GaBiWO6 (space group P-421m)
functional: ML-DFT (r2SCAN)
enthalpy of formation: -1.97 eV per atom

CsRbSm2S4 (space group #51)
functional: ML-HSE06+D3
enthalpy of formation: -2.06 eV per atom